* Bi3 Ge2 O1 S7 Sb1 (P2_1/m), (21-1) surface: ML-r2SCAN+rVV10 surface energy per unit area 0.36 J/m²
* Ir1 Ni1 Ta1 (P6_3/mmc): ML-r²SCAN plasma energy 2.57 eV
* Co2 Ge1 O4 (Fd-3m), (210) surface: ML-r²SCAN surface energy per unit area 1.36 J/m²
* AlN(10-10)/FeGe interface: ML-r2SCAN with HSE06 band edges (remark: this method failed a lab check) electron barrier height 2.45 eV
* Al7O3(PO4)5 (C2): ML-r²SCAN (remark: without LO-TO splitting) highest phonon wavenumber at q = 0 (without LO–TO splitting) 1252 cm-1
* Au1 Cr1 In1 O6 (P4_2nm): ML-r2SCAN+U and PBEsol+U static k value 26.3
* amorphous Si76Sr17Nb7 oxide: an ML model of a learned potential mass per unit volume 2.76 g/cc
* SrNb7O9 (P4/mmm): ML-PBEsol electron-phonon resistivity at 300 K 37.3 μΩ cm
* Si0.54Y0.26Al0.2O1.77 glass: ML-r²SCAN (remark: a learned potential made the glass) low-frequency dielectric constant 7.9
* Mn1 O2 Ra2 Sb2 Zn2 (I4/mmm), (105) surface: ML-r²SCAN vacuum work function 2.73 eV
* InAs(110)/ZrW2 interface: ML-r²SCAN interface energy E_int 0.30 J/m²
* Ca1 Cd4 Hf1 Na2 Se5 Te3 (P-1): ML-HSE06 predicted VBM–CBM gap 1.85 eV
* Bi2 O5 Si1 (Cmc2_1), Al_Si center: ML-HSE06 (remark: further charges may be stable) acceptor ionization energy (0/-) 0.44 eV
* Gd1 N1 (R3m): ML-HSE06 with spin-orbit coupling where it matters, averaged at 300 K average effective mass of holes with the HSE06 hybrid functional 0.66 m_0
* amorphous Fe49Ta26Nb25: ML-r²SCAN (remark: a learned potential made the glass) ΔEf 0.18 eV per atom
* tetragonal CoPt(101)/tetragonal ZnF2(110) stack: ML-r2SCAN+rVV10 (remark: this method failed a lab check) ideal work of separation (W_sep) 0.84 J/m²
* As5 Li5 Nb8 Sb4 Si12 (C2/m): ML-r²SCAN formation enthalpy -0.51 eV per atom
* Cs1 Fe1 Se2 (C2/m): ML-r2SCAN+rVV10 and HSE06 static k value 7.9
* Ba2CrTaO6 (Amm2): ML-r2SCAN+U+rVV10 (remark: without LO-TO splitting) highest phonon wavenumber at q = 0 (without LO–TO splitting) 786 cm-1
* Ir3Sb/amorphous Al2O3, with 7 interfacial O atoms per nm²: ML-r²SCAN (remark: a learned potential made the glass; this method failed a lab check) effective metal work function 5.90 eV
* Ti0.46Si0.42Hf0.12Ox glass: ML-r2SCAN with HSE06's shift (remark: a learned potential made the glass; this method failed a lab check) predicted band gap energy by the Tauc method 4.42 eV
* Mn (I-43m), dilute Rh dopant: ML-r²SCAN heat of solution ΔH_sol from the pure element -1.08 eV
* BiPuO4 (I41/amd): ML-HSE06 predicted VBM–CBM gap 1.87 eV
* Sr-ended SrHfO3(010)–Os(0001) interface: ML-r2SCAN+rVV10 (remark: this method failed a lab check) separation work 0.96 J/m²